Estimates, from a fitted model

# ML-estimated atomic volume [Å³]
EuCuS, 21.0
Ca2CdGe2O7, 13.94
CaIn₂Pt₂, 21.3
Be₂CuH₂₀N₂O₆F₈, 8.56
MgH₁₄Rh₆C₃O₄, 8.43
Ba₂MnGe₂Co₅ (P4/mbm), 18.35
CsAlNaF₆, 15.47
ErCo2Sn2C (I4/mmm), 16.17
BaWSeO₅F₂, 15.03
Cd₃Fe₂O₈ (C2/m), 12.01
K₄SrS₃O₁₂, 15.34
Al₂PrBiO₆, 11.15
EuV₂BrO₉, 14.45
Cu2Fe2Ge4S13, 20.6
BaLiI₃O₉, 16.03
ZnCu₃H₆F₂O₆ (P3̄m1), 9.15
SeH4Si5N3, 15.29
VAgO₂F₂, 12.94
K₂Al₂As₂O₇, 16.17
BaEuTe₄Sn, 37.6
Yb21Be4Bi18, 29.6
SmTlSe₂ (R3̄m), 29.5
K3Sb5F18, 17.21
Sm₀.₂₅Nd₀.₇₅Te, 30.9
Be0.11Zn0.89O (P63mc), 11.42
Mg₀.₉₂Sr₀.₀₈C₂Br₃N₄O₂, 21.5
NaLi₂₄CaCo₃Te₄O₂₄, 10.60
KVSi₂O₇, 13.40
Nd₄S₃N₆ (C2/c), 16.89
K₂CoF₆, 14.69
KOsNO₃, 16.54
TiH2P2O6, 12.10